Estimated by a model fitted to DFT

Calculations on the complex formed by the Co interstitial and Hf-site As (Co_i–As_Hf) in polar orthorhombic hafnium oxide (space group Pca2_1) with ML-estimated HSE06 yield a binding energy (positive if they attract) (As_Hf(+1) + Co_i(+2) → As_Hf–Co_i(+3)) of 0.2 eV.
With ML-estimated HSE06, we obtain for the complex formed by C-site Zn and C-site B (Zn_C–B_C) in 4H-silicon carbide (space group P6_3mc) a binding energy (positive if they attract) (B_C(0) + Zn_C(+1) → B_C–Zn_C(+1)) of 1.36 eV.
With estimated HSE06, we obtain for the complex formed by Al-site Fe and O-site As (Fe_Al–As_O) in α-alumina (space group R-3c) a binding energy (positive if they attract) (between neutral defects) of 1.25 eV.
With ML-estimated HSE06, we obtain for As on Si's site next to interstitial vanadium (V, which isn't a vacancy) in α-quartz SiO2 (space group P3221) a binding energy (positive if they attract) (As_Si(0) + vanadium_i(+1) → As_Si–vanadium_i(+1)) of 2.75 eV.
With ML-predicted HSE06, we obtain for the complex formed by B-site Ni and B-site C (Ni_B–C_B) in hexagonal boron nitride a binding energy (positive if they attract) (Fermi level at the valence band's top) of -0.02 eV.